Machine-learning estimates, not calculations

Q: What does ML-r2SCAN give for the La interstitial, q = +3 in YF3 in Pnma (orthorhombic)?
A: The migration barrier is 2.05 eV.

Q: What does ML-predicted HSE06 give for the Li_Ga-N_i pair in wurtzite GaN?
A: The binding energy associated with Li_Ga(-1) + N_i(+1) → Li_Ga–N_i(0) is 2.67 eV.

Q: What does estimated HSE06 give for the nearest-neighbour pair of the Si vacancy and the Bi-on-C substitution in 4H-SiC (remark: shallow levels aren't counted)?
A: The +2/+1 thermodynamic level (from VBM) is 0.3 eV.

Q: What does ML-estimated HSE06 give for Cl on the Si sublattice next to the Au_Si substitutional defect in diamond cubic Si in Fd-3m (remark: shallow levels aren't counted)?
A: The transition level above valence band (0/-1) is 1.05 eV.

Task: estimate the estimated HSE06 result for the Li-on-Zn substitution as a nearest neighbour of one Ti atom in place of a host Zn atom in zinc-blende ZnSe in F-43m (remark: shallow levels aren't counted).
Answer: +1/0 thermodynamic level (from VBM) 1.35 eV

Q: What does ML-predicted HSE06 give for calcium in place of one zirconium atom paired with substitutional gallium on the hafnium sublattice in Hf0.5Zr0.5O2 in hafnia's polar orthorhombic form, with Hf and Zr in alternate (001) planes (remark: shallow levels aren't counted)?
A: The transition level below conduction band (0/-1) is 4.61 eV.

Task: estimate the ML-predicted HSE06 result for a single F interstitial directly beside one Mg atom in place of a host Si atom in SiGe, ordered as zinc blende (the real alloy is random).
Answer: complex binding energy for total charge -1 1.15 eV

Task: estimate the ML-predicted HSE06 result for In substituting for Zr directly beside the Sc_Zr substitutional defect in baddeleyite (ZrO2) (remark: shallow levels aren't counted).
Answer: ε(0/-2) referenced to the valence band edge 1.17 eV

Q: What does ML-r2SCAN give for vacancy-assisted Co on Si sites (with V_Si) in NiSi (orthorhombic)?
A: The migration barrier is 1.79 eV.

Q: What does ML-predicted r2SCAN give for the +3 state of Sb_i in AlAs (zinc-blende)?
A: The diffusion barrier is 1.73 eV.

Task: estimate the ML-HSE06 result for calcium on the yttrium site next to zinc in place of one yttrium atom in bixbyite Y2O3 (remark: shallow levels aren't counted).
Answer: 0/-1 level relative to the VBM 1.29 eV

Q: What does ML-estimated HSE06 give for an extra Li atom between lattice sites immediately neighbouring the Nb_Si substitutional defect in alpha-quartz SiO2 in P3221 (remark: shallow levels aren't counted)?
A: The thermodynamic charge transition level (0/-1) from the valence band is 7.28 eV.

Task: estimate the surrogate HSE06 result for Mo at an Al site next to Ta on the Al site in sapphire (Al2O3) (remark: shallow levels aren't counted).
Answer: +3/+2 level relative to the VBM 3.32 eV

Task: estimate the estimated HSE06 result for the F_O-La_Hf pair in monoclinic HfO2 (remark: shallow levels aren't counted).
Answer: energy of the 0/-2 transition above the valence band top 5.6 eV

Q: What does ML-predicted HSE06 give for C on Mg's site next to F on O's site in rock-salt MgO?
A: The complex binding energy for total charge +1 is 0.93 eV.

Task: estimate the ML-estimated HSE06 result for a complex of Y on the Sn site and a Mn_i interstitial in tetragonal SnO.
Answer: binding energy (positive if they attract) (Fermi level at mid-gap) -0.18 eV

Task: estimate the ML-estimated HSE06 result for Al on Si's site next to Ta on Hf's site in HfSiO4 in I41/amd (remark: shallow levels aren't counted).
Answer: ε(0/-1) above the valence band maximum 5.26 eV

Task: estimate the estimated HSE06 result for B at a La site beside an Al atom occupying a La site in hexagonal La2O3 (remark: shallow levels aren't counted).
Answer: energy of the +2/+1 transition below the conduction band bottom 4.55 eV

Q: What does ML-HSE06 give for substitutional Cd on the Zn sublattice paired with an extra, interstitial F atom in InGaZnO4 in P2/m (an ordered alloy)?
A: The binding energy of the neutral pair is 0.26 eV.

Q: What does estimated HSE06 give for Al at a Sr site paired with F in place of one O atom in antiferrodistortive SrTiO3?
A: The binding energy of the neutral pair is -0.05 eV.

Q: What does ML-HSE06 give for Li substituting for B paired with Re replacing a B atom in cubic BN?
A: The binding energy evaluated at the conduction band's bottom is -0.12 eV.

Task: estimate the ML-predicted HSE06 result for the N_O-C_i complex in ceria (CeO2) in Fm-3m.
Answer: complex binding energy with E_F at mid-gap 2.22 eV

Task: estimate the surrogate HSE06 result for a single Cu interstitial and the Al_C substitutional defect side by side in C in Fd-3m.
Answer: energy lowering upon pairing, Al_C(-1) + Cu_i(0) → Al_C–Cu_i(-1) 0.4 eV

Task: estimate the estimated HSE06 result for C on Ge's site next to interstitial N in germanium.
Answer: binding energy in the neutral charge state 0.98 eV